Estimates for ideal, clean interfaces

surrogate r2SCAN+rVV10 run on cubic ScPd3(111)/monoclinic ScAl3N4(010) [wurtzite (11-20)] (remark: this method failed a lab check: work of separation) finished: W_sep = 2.09 J/m²